Machine-learning estimates, not calculations

| formula | space group | system | functional | result |
|---|---|---|---|---|
| monoclinic HfO2 | P21/c | V_Hf-Be_i pair | ML-predicted HSE06 | pair binding energy at total charge -2 4.56 eV |
| 3C-SiC | F-43m | nearest-neighbour configuration of interstitial Cr and substitutional As on the C site | ML-HSE06 | charge-conserving binding energy for As_C(+1) + Cr_i(0) → As_C–Cr_i(+1) 0.23 eV |